a Zr₃Ir/InGaAs₂(110) Schottky contact was studied in ML-r²SCAN with HSE06 band edges (remark: this method failed a lab check), where its barrier height ΦBn equals -0.1 eV.

YRh2 on Si(001) was studied in ML-r²SCAN with HSE06 band edges (remark: this method failed a lab check), where its barrier height ΦBn equals 0.5 eV.

Within ML-r²SCAN with HSE06 band edges, YIr2 on O-terminated diamond(111) (remark: this method failed a lab check) is found to have a barrier height ΦBn of 4.4 eV.

Pt2Sn3 on CdS(0001) was studied in ML-r²SCAN with HSE06 band edges (remark: this method failed a lab check), where its barrier height ΦBn equals 0.3 eV.

Within ML-r²SCAN with HSE06 band edges, a RuZn₃/4H-SiC(0001) Schottky contact (remark: this method failed a lab check) is found to have a barrier height ΦBn of 1.5 eV.

a RhBi/c-BN(110) Schottky contact was studied in ML-r²SCAN with HSE06 band edges (remark: this method failed a lab check), where its barrier height ΦBn equals 2.5 eV.

a Nb/diamond(001) Schottky contact was studied in ML-r²SCAN with HSE06 band edges (remark: this method failed a lab check), where its barrier height ΦBn equals 3.9 eV.

Nb3Pt on AlGaN2(10-10) was studied in ML-r²SCAN with HSE06 band edges (remark: this method failed a lab check), where its barrier height ΦBn equals 1.8 eV.

a NbRh₃/Ga₂AsSb(001) Schottky contact was studied in ML-r²SCAN with HSE06 band edges (remark: this method failed a lab check), where its barrier height ΦBn equals 0.2 eV.

Within ML-r²SCAN with HSE06 band edges, NbO on InP(110) (remark: this method failed a lab check) is found to have a barrier height ΦBn of 0.4 eV.

Within ML-r²SCAN with HSE06 band edges, a V₃Pt/O-terminated diamond(110) Schottky contact (remark: this method failed a lab check) is found to have a barrier height ΦBn of 2.9 eV.

a HfC/AlP(001) Schottky contact was studied in ML-r²SCAN with HSE06 band edges (remark: this method failed a lab check), where its barrier height ΦBn equals 0.4 eV.

Within ML-r²SCAN with HSE06 band edges, a NbCr₂/GaAs(001) Schottky contact (remark: this method failed a lab check) is found to have a barrier height ΦBn of 0.6 eV.

Within ML-r²SCAN with HSE06 band edges, ScRh3 on AlN(000-1) (remark: this method failed a lab check) is found to have a barrier height ΦBn of 1.6 eV.

a ZrGe/SiGe(110) Schottky contact was studied in ML-r²SCAN with HSE06 band edges (remark: this method failed a lab check), where its barrier height ΦBn equals 0.6 eV.

Within ML-r²SCAN with HSE06 band edges, a TaRh₃/Si(001) Schottky contact, with interfacial As (remark: this method failed a lab check) is found to have a barrier height ΦBn of 0.5 eV.